# Machine-learning estimates for real and hypothetical materials

At the ML-r2SCAN+rVV10 level, amorphous Ba–Sn–O (31.6 at.% Ba, 12.3 at.% Sn and 56.1 at.% O) (remark: a learned potential made the glass) shows a Young's modulus of 47.6 GPa. At the ML-r2SCAN+rVV10 level, amorphous Ge21Ga8Se64S7 (remark: a learned potential made the glass) shows a Young's modulus of 16.5 GPa. At the ML-r2SCAN+rVV10 level, amorphous Si–Zr–Y–O–N (19.8 at.% Si, 10.8 at.% Zr, 5.4 at.% Y, 53.8 at.% O and 10.2 at.% N) (remark: a learned potential made the glass) shows a Young's modulus of 106 GPa. At the ML-r2SCAN+rVV10 level, amorphous Si–La–B–O (23.3 at.% Si, 8.5 at.% La, 3.5 at.% B and 64.7 at.% O) (remark: a learned potential made the glass) shows a Young's modulus of 63 GPa. According to ML-r2SCAN+rVV10, amorphous Ir47P34Sr13Zr6 oxide (remark: a learned potential made the glass) has a Young's modulus of 65 GPa. At the ML-r2SCAN+rVV10 level, amorphous GaAsTe (atomic ratio Ga:As:Te = 12:27:61) (remark: a learned potential made the glass) shows a Young's modulus of 21.3 GPa. At the ML-r2SCAN+rVV10 level, amorphous W–Hf–Ba–O–N (19.6 at.% W, 10 at.% Hf, 3.7 at.% Ba, 35.4 at.% O and 31.4 at.% N) (remark: a learned potential made the glass) shows a Young's modulus of 101 GPa. According to ML-r²SCAN, amorphous W76Ta13Cu11 (remark: a learned potential made the glass; the modulus is about 15% above a fully relaxed glass's) has a Young's modulus of 201 GPa. According to ML-r2SCAN+rVV10, amorphous Al80Te13Si7 oxide (remark: a learned potential made the glass) has a Young's modulus of 130 GPa. According to ML-r²SCAN, amorphous WAlYTa (atomic ratio W:Al:Y:Ta = 52:24:13:11) (remark: a learned potential made the glass; the modulus is about 15% above a fully relaxed glass's) has a Young's modulus of 140 GPa. According to ML-r2SCAN+rVV10, amorphous Al–Sr–Si–O–N (26.1 at.% Al, 14.5 at.% Sr, 6.1 at.% Si, 28.3 at.% O and 25.1 at.% N) (remark: a learned potential made the glass) has a Young's modulus of 117 GPa. At the ML-r2SCAN+rVV10 level, amorphous Si–La–Hf–O–N (15 at.% Si, 13.1 at.% La, 10.4 at.% Hf, 43.7 at.% O and 17.8 at.% N) (remark: a learned potential made the glass) shows a Young's modulus of 103 GPa. At the ML-r2SCAN+rVV10 level, amorphous Y–Hf–Ge–O (12.8 at.% Y, 12.1 at.% Hf, 10.6 at.% Ge and 64.5 at.% O) (remark: a learned potential made the glass) shows a Young's modulus of 112 GPa. At the ML-r2SCAN+rVV10 level, amorphous BaPN (atomic ratio Ba:P:N = 16:77:7, density 2.493 g/cm³) (remark: a learned potential made the glass) shows a Young's modulus of 60 GPa. At the ML-r2SCAN+rVV10 level, amorphous Zn oxynitride with 44% N (remark: a learned potential made the glass) shows a Young's modulus of 89 GPa. At the ML-r2SCAN+rVV10 level, amorphous In–Zn–Sn–Ga–O (20.4 at.% In, 10.2 at.% Zn, 6.5 at.% Sn, 3.7 at.% Ga and 59.3 at.% O) (remark: a learned potential made the glass) shows a Young's modulus of 109 GPa. At the ML-r2SCAN+rVV10 level, amorphous Si47Y30B23 oxide (remark: a learned potential made the glass) shows a Young's modulus of 74 GPa. At the ML-r2SCAN+rVV10 level, amorphous AgGeTeSe (atomic ratio Ag:Ge:Te:Se = 4:16:58:22) (remark: a learned potential made the glass) shows a Young's modulus of 20.5 GPa. According to ML-r2SCAN+rVV10, amorphous Hf–Sr–O (31.3 at.% Hf, 3.1 at.% Sr and 65.6 at.% O) (remark: a learned potential made the glass) has a Young's modulus of 138 GPa. According to ML-r2SCAN+rVV10, amorphous Ge–Ga–O (25.2 at.% Ge, 9.8 at.% Ga and 65 at.% O) (remark: a learned potential made the glass) has a Young's modulus of 55 GPa. According to ML-r2SCAN+rVV10, amorphous LaSbTe (atomic ratio La:Sb:Te = 53:14:33) (remark: a learned potential made the glass) has a Young's modulus of 44.5 GPa. At the ML-r2SCAN+rVV10 level, amorphous Co58Si26Li16 oxide (remark: a learned potential made the glass) shows a Young's modulus of 81 GPa. At the ML-r2SCAN+rVV10 level, amorphous Sn–In–Si–O (23.7 at.% Sn, 9.1 at.% In, 2.1 at.% Si and 65.2 at.% O) (remark: a learned potential made the glass) shows a Young's modulus of 119 GPa. According to ML-r2SCAN+rVV10, amorphous Al–Mg–O (35.1 at.% Al, 6.2 at.% Mg and 58.8 at.% O) (remark: a learned potential made the glass) has a Young's modulus of 151 GPa.